# Estimates from a network trained on simulations for real and hypothetical materials

With ML-HSE, we obtain for tetragonal Ag2NiF4 [#139] an optical dielectric constant of 2.83. With ML-r²SCAN, we obtain for Ba2VBSeS4 [P1] a high-frequency dielectric constant ε∞ (r2SCAN) of 5.66. Calculations on triclinic LiCoSnGeO6 [#1] with ML-r²SCAN yield an optical dielectric constant of 4.71. With ML-HSE, we obtain for monoclinic SnSb2NOF11 [#4] an optical dielectric constant of 2.18. With ML-HSE, we obtain for monoclinic MnAl2CdSb2O10 [#11] an optical dielectric constant of 3.58. With ML-HSE06, on the structure from B3LYP, we obtain for Ba6Sr4Zn2W3O21 [Imm2] an optical dielectric constant ε∞ calculated with HSE06 of 3.99. With ML-r2SCAN+U and HSE06, we obtain for MgTi14O25 [C2/c] an optical dielectric constant of 5.58. Calculations on tetragonal NaTl2CuO2 [#139] with ML-r2SCAN and HSE06 yield an optical dielectric constant of 6.12. With ML-r²SCAN, we obtain for orthorhombic Rb2ScReN4 [#31] a high-frequency dielectric constant ε∞ (r2SCAN) of 4.53. Calculations on rhombohedral KCa2NpO6 [#146] with ML-r2SCAN+U and HSE06 yield an optical dielectric constant of 3.46. Calculations on orthorhombic RbZnRhF6 [#74] with ML-r2SCAN and HSE06 yield an optical dielectric constant of 2.42. Calculations on Nb2ZnNi7O14 [P1] with ML-r2SCAN+U and HSE06 yield an optical dielectric constant of 5.72.